Machine-learning estimates, not calculations

We ran ML-r2SCAN+rVV10 on a P6_3/mmc Zr3Al3C5 (0001)/P6_3/mmc AlTi4N3 (0001) junction and found that its work of separation W_sep is 3.85 J m⁻². We ran ML-r2SCAN+rVV10 on a Pm-3m FeCo (110)/P6/mmm LaCu2 (10-11) junction and found that its work of separation W_sep is 3.01 J m⁻². We ran ML-r2SCAN+rVV10 on a Pm-3m SrMg (111)/P-6m2 GaSe (0001) junction (remark: this method failed a lab check: work of separation) and found that its work of separation W_sep is 0.65 J m⁻². We ran ML-r2SCAN+rVV10 on a Pm-3m RbMnF3 (100)/P-3m1 CaCd2P2 (10-11) junction and found that its work of separation W_sep is 0.78 J m⁻². We ran ML-r2SCAN+rVV10 on a P6_3/mmc Mg (0001)/I4/mmm In (001) junction and found that its work of separation W_sep is 1.13 J m⁻². When a P-42_1c Pd4Se (100)/Pm-3m HoMg (110) junction is calculated with ML-r2SCAN+rVV10, the work of separation W_sep is 4.04 J m⁻². When C2/m Y2Si2O7(110) on F-43m HoAuSn(110) is calculated with ML-r2SCAN+rVV10, the work of separation W_sep is 1.26 J m⁻². When a P6_3/mmc NiSb (10-11)/C2/m Al2O3 (100) junction is calculated with ML-r2SCAN+rVV10 (remark: this method failed a lab check: work of separation), the work of separation W_sep is 0.84 J m⁻². We ran ML-r2SCAN+rVV10 on a Pn-3m SiC2N4 (100)/Pnma Ca2Si (100) junction and found that its work of separation W_sep is 1.53 J m⁻². When a Pm-3m PrCd (110)/P6_3/mcm Ti5Si3 (10-11) junction is calculated with ML-r2SCAN+rVV10, the work of separation W_sep is 2.44 J m⁻². We ran ML-r2SCAN+rVV10 on R-3c Ti2O3(11-20) on P63/mmc Er(0001) and found that its work of separation W_sep is 2.82 J m⁻². We ran ML-r2SCAN+rVV10 on a Fd-3m YRh2 (100)/P6_3/mmc Cd (10-11) junction and found that its work of separation W_sep is 2.79 J m⁻². We ran ML-r2SCAN+rVV10 on P213 RhSi(100) on Pmmn RuB2(001) and found that its work of separation W_sep is 3.73 J m⁻². When a P6_3/mcm Ti5Si3 (10-10)/Fd-3m Bi2Ir2O7 (110) junction is calculated with ML-r2SCAN+rVV10, the work of separation W_sep is 5.56 J m⁻². When a P6_3/mmc Ti2GaC (0001)/P6_3/mmc Tm (10-11) junction is calculated with ML-r2SCAN+rVV10, the work of separation W_sep is 3.36 J m⁻². When a Pnma MoO3 (100)/Imma Zn2SnO4 (001) [spinel (100)] junction is calculated with ML-r2SCAN+rVV10, the work of separation W_sep is 0.57 J m⁻².